Estimates from a network trained on simulations for known or invented materials (not first-principles results).

compound	space group	functional	resistivity times mean free path along worst axis [×10⁻¹⁶ Ω m²]
Sc4Co2NiZn	R-3m	ML-r²SCAN	18.2
Mg4Al3In2Ga2Pt	P-6m2	ML-r²SCAN	21.9
Sc21CuSn2Pd9	P-62m	ML-r²SCAN	52
LaPd2Zn	R-3m	ML-r²SCAN	23.6
Ta6Ti4Nb14Fe3Pt2	R3m	ML-r²SCAN	24.2
Ba6Ca3HfFe2	Imm2	ML-r²SCAN	105
LaMg2As2	P-3m1	ML-r²SCAN	199
CaNiPdTi5	Imm2	ML-r²SCAN	38.5